Calculated results with some random noise added

## ferroelectric orthorhombic HfO2, nearest-neighbor pair of Ta in place of one Hf atom and a La_Hf substitution
approximate HSE06 results
remark: some electrons of La_Hf–Ta_Hf(-4) may be the host's own; La_Hf–Ta_Hf(-4) may not be converged; some electrons of La_Hf–Ta_Hf(-5) may be the host's own; La_Hf–Ta_Hf(-5) may not be converged
-4/-5 charge-state transition energy above the VBM: 5.64 eV

## θ-Al2O3 in C2/m, Al vacancy immediately neighbouring one Ga atom in place of a host Al atom
approximate HSE06 results
transition level above valence band (+1/0): 0.26 eV

## wurtzite AlN, nearest-neighbour configuration of the Li_Al substitutional defect and Zn occupying one Al site
approximate HSE06 results
E(+1/0) − E_VBM: 0.07 eV

## HfZrO4 in Pc, C at an O site next to N in place of one O atom, an ordered alloy
approximate HSE06 results
remark: C_O–N_O(+5) may not be converged; a level of C_O–N_O may be missing
+5/+3 thermodynamic level (from VBM): 2.42 eV